{"formula": "MgMnF4", "sg": "P21/c", "xc": "ML-HSE", "birefringence": 0.018}
{"formula": "As2 Ba2 Ca1", "sg": "P2₁/c", "xc": "ML-r²SCAN", "birefringence": 0.079}
{"formula": "Ca3 In12 O22", "sg": "P4bm", "xc": "ML-r²SCAN", "birefringence": 0.027}
{"formula": "Ag2 F6 Ni1", "sg": "P2₁/c", "xc": "ML-HSE", "birefringence": 0.271}
{"formula": "La4 N2 S3", "sg": "Pnnm", "xc": "ML-HSE", "birefringence": 0.057}
{"formula": "Hg2 In2 Se5", "sg": "P-3m1", "xc": "ML-r2SCAN and r2SCAN+rVV10", "birefringence": 0.202}
{"formula": "O12 Os1 Sm6", "sg": "R-3", "xc": "ML-HSE", "birefringence": 0.054}
{"formula": "Lu1 S3 Y1", "sg": "Pnma", "xc": "ML-HSE", "birefringence": 0.065}